ML-r2SCAN meta-GGA predicts that K2Mo9O12 in Amm2 has a formation energy from the elements of -1.75 eV/atom.